Surrogate-model predictions

| formula | functional | remark | interface separation energy [J m-2] |
|---|---|---|---|
| P63/mmc TiSe(10-10) on P42/mnm ZnSb2O6(100) | ML-predicted r2SCAN+rVV10 | this method failed a lab check: work of separation | 2.45 |
| FeB-type zirconium monogermanide (010)/α-Mg3Sb2(10-11) stack | ML-predicted r2SCAN+rVV10 | this method failed a lab check: work of separation | 1.5 |
| Pm-3m HoRh(110) on P63mc Ru7B3(11-20) | ML-predicted r2SCAN+rVV10 | - | 3.96 |
| cubic nickel monoaluminide (110)/tetragonal tungsten disilicide (101) stack | ML-predicted r2SCAN+rVV10 | - | 3.54 |